Machine-learning estimates, not calculations

The Sn_Ge substitutional defect in the first coordination shell of Hf occupying one Ge site in quartz-type GeO2 was studied in ML-predicted HSE06, where its binding energy (positive if they attract) (Fermi level at the host's own trapped hole's level) equals 0.13 eV.